Machine-learning estimates, not calculations

According to ML-predicted HSE06, a complex of the Zr-on-In substitution and the Li-on-In substitution at nearest-neighbour separation in c-In2O3 (remark: shallow levels aren't counted) has a charge transition level (+1/0) below the conduction band minimum of 1.99 eV.